Surrogate-model predictions

4H-SiC (space group No. 186), Ni substituting for C next to vanadium substituting for Si
functional: ML-predicted HSE06 hybrid DFT
remark: shallow levels aren't counted
(-1/-2) defect level below the bottom of the conduction band: 0.43 eV

2H-WS2, C-on-S substitution adjacent to the Sr_W substitutional defect
functional: ML-predicted HSE06
remark: shallow levels aren't counted
transition level below conduction band (-1/-2): 0.53 eV

germanium, nearest-neighbour pair of one In atom in place of a host Ge atom and Al substituting for Ge
functional: ML-estimated HSE06
remark: shallow levels aren't counted
energy of the 0/-1 transition below the conduction band bottom: 0.6 eV

wurtzite AlN, beryllium in place of one aluminum atom paired with indium in place of one aluminum atom
functional: estimated HSE06
remark: shallow levels aren't counted
transition level below conduction band (0/-1): 4.57 eV

zinc-blende GaP, Ca_Ga substitution next to molybdenum replacing a gallium atom
functional: ML-HSE06
remark: shallow levels aren't counted
depth of the 0/-1 level below the CBM: 0.76 eV

ferroelectric orthorhombic HfO2, P on O's site next to Ti on Hf's site
functional: surrogate HSE06
remark: shallow levels aren't counted
depth of the -2/-3 level below the CBM: 0.6 eV

HfZrO4 (space group Pc), substitutional La on the Zr site adjacent to the Hf monovacancy, an ordered alloy
functional: ML-HSE06
remark: shallow levels aren't counted
CBM-referenced depth of ε(0/-1): 4.5 eV

zircon-type ZrSiO4, Ca-for-Si substitution adjacent to vanadium in an interstitial position
functional: ML-predicted HSE06
remark: shallow levels aren't counted
(-/2-) CTL below the CBM: 0.66 eV